# Properties predicted by machine learning for known or invented materials (not first-principles results)

Ti3Au on ZnTe(001) by ML-r²SCAN with HSE06 band edges (remark: this method failed a lab check) => electron Schottky barrier 1.22 eV
RbTlO(110) (I4/mmm, No. 139) by ML-r²SCAN+rVV10 => VBM depth below vacuum 3.42 eV
BaYITe$_3$ (Cmcm, No. 63), I monovacancy by ML-DD-RSH-CAM (remark: further charges may be stable) => ε(1-/0) − E$_v$ 1.30 eV
amorphous SiO$_2$/HfO$_2$ interface modified by a layer of rubidium oxide by ML-DFT-r2SCAN (remark: a learned potential made the glass; this method failed a lab check; the HfO2 is largely crystalline) => ΔV$_T$ -2.192 V
Mg$_3$O$_2$S (Pmm2, No. 25), O monovacancy by ML-DD-RSH-CAM (remark: further charges may be stable) => ε(0/1+) − E$_v$ 3.17 eV
GaAs$_{1-x}$Sb$_x$ (x = 0.8125)/GaAs heterojunction, (110) orientation, at the in-plane lattice constant of InAs by ML-HSE06 with spin–orbit coupling (remark: this method failed a lab check) => conduction band step from GaAs$_{0.1875}$Sb$_{0.8125}$ to GaAs -0.67 eV
K2LiAlP2 (Ibam) by ML-r²SCAN+rVV10 => enthalpy of formation -0.81 eV/atom
amorphous Si$_{54}$Ca$_{46}$ by ML-r²SCAN+rVV10 (remark: a learned potential made the glass) => density ρ 2.39 g/cm³
Ga$_2$BiS$_4$ (I4/m, No. 87) by ML-r²SCAN+rVV10 => average electron effective mass 1.95 mₑ
Fm-3m BaF2(111) on P63mc GaN(0001)A by ML-r²SCAN+rVV10 (remark: this method failed a lab check) => work of separation 1.20 J/m^2
Cr₄IrRuPt₂ (#121) by ML-DFT-r2SCAN => G 113 GPa
Ca$_4$ZnCoSi$_4$O$_{14}$ (P-4, No. 81) by ML-r²SCAN+U (remark: without LO-TO splitting) => ω$_{max}$(Γ) 1028 cm-1
LaScO3/KTaO3 on KTa0.25Nb0.75O3(001) by an ML model of a dielectric-dependent hybrid with spin–orbit coupling (remark: this method failed a lab check) => conduction band step from LaScO$_3$ to KTaO$_3$ -2.56 eV
Ta$_4$GeB$_3$ (P6$_3$/mmc, No. 194) by ML-DFT-r2SCAN => intraband plasma frequency 4.09 eV
bilayer of Nb$_4$Co$_2$PtSe$_{12}$ by ML-r²SCAN+rVV10 (remark: this method failed a lab check) => work of separation 0.349 J/m^2
hexagonal Ti$_2$GaN(0001) on top of rhombohedral Al$_2$O$_3$(0001) by ML-r²SCAN+rVV10 (remark: this method failed a lab check) => work of separation 1.86 J/m^2